Estimates, from a fitted model

Columns: ML-estimated Young's modulus [gigapascals]; ML-estimated hardness [GPa]
Zr0.54Ta0.22V0.2352Nb0.0048S, 178, 6.4
Ir0.51Cu0.49, 258, 3.0
V0.92Fe2.08Ge, 237, 7.8
Zr3SiC2, 298, 5.5
BeAs, 159, 6.7
CoTe(H2N)2, 35.6, 1.7
Al4Pt3, 219, 11
Nb2.97Al1.1Fe0.03N1.8, 287, 4.8
Zr0.62Ti1.38O4, 225, 9
MnZnTeF10, 39.7, 1.9
Ga(FeB)2, 250, 9
Mg5N5Nb, 203, 10
Y0.1Nd0.9, 42.6, 0.51
Ru3Sb8, 152, 5.7
CrP6, 134, 6.6
tetragonal Mo5SiV2 (I4/mcm), 322, 12
Zr0.5Ti1.5O4, 217, 9
Ti0.86W0.14C, 489, 32
Zr2.95Ta0.05Al1.1C1.8, 246, 7.2
Zr0.96S0.04N0.935, 370, 19
Ce0.9La0.1O1.97, 210, 9
CaS0.8O0.2, 104, 3.1
Rb5Al2, 4.74, 0.42
monoclinic Cr3Co7 (C2/m), 301, 3.2